Machine-learning estimates, not calculations

crystal	symmetry	case	functional	remark	result
4H-SiC	P63mc	Zr replacing a C atom beside a N_C substitution	ML-predicted HSE06	shallow levels aren't counted	+1/0 level, VBM-referenced 3.1 eV
NiSi	Pnma	vacancy-mediated W diffusion, orthorhombic, on Ni's site, paired with a vacancy of Ni	ML-estimated r2SCAN	-	migration barrier 2.51 eV